A fitted model's guesses for real and hypothetical materials (not simulated directly)

With ML-r²SCAN+rVV10, we obtain for Cd2SbSe (P-6m2) an incompressibility of 56 GPa.

Calculations on the a-Al2O3–crystalline Nb3YC4 interface with ML-DFT (r2SCAN) (remark: a learned potential made the glass) yield an unrelaxed interfacial separation energy per unit area of 1.94 J m⁻².

Calculations on bilayer Bi2Te3 with ML-r²SCAN+rVV10 (remark: this method failed a lab check) yield a W_sep of 0.301 J m⁻².

Calculations on the oxygen self-interstitial (O_i) in BPO4 (P3_121) with ML-DD-RSH-CAM (remark: further charges may be stable) yield an acceptor ionization energy (0/-1) of 6.28 eV.

Calculations on U2V2O11 (P2_1/c) with ML-hybrid DFT (HSE06) yield a formation energy from the elements of -2.83 eV/atom.

Calculations on Sr3SF3 (R-3) with ML-DFT (r2SCAN) yield an electron band mass of 1.32 m_0.

Calculations on boron incorporated on the silicon sublattice (B_Si) in SiC (P6_3mc) with an ML model of the study of a defect (r²SCAN, against HSE06's band edges) (remark: further charges may be stable) yield a ΔE_f of the defect at midgap under optimal growth conditions for its formation of 1.50 eV.

Calculations on amorphous Te32Se32Si20Zr16 with ML-r²SCAN+rVV10 (remark: a learned potential made the glass) yield a formation energy relative to the pure elements of -0.42 eV/atom.

With ML-DFT (r2SCAN), we obtain for the RbSnSb (10-10) surface (P6_3mc) a surface energy per unit area of 0.37 J m⁻².

With ML-DFT (r2SCAN), we obtain for SrMg2Ga2 (I4/mmm) a ħω_p of 5.07 eV.

Calculations on the (113) surface of AgHBr (Fmmm) (from the bulk band edges) with ML-hybrid DFT (HSE06) yield an ionization energy of 6.75 eV.

Calculations on a film of monoclinic ZnSiO3(110) on hexagonal InGaO3(10-10) with ML-r²SCAN+rVV10 (remark: this method failed a lab check) yield an ideal work of separation of 1.20 J m⁻².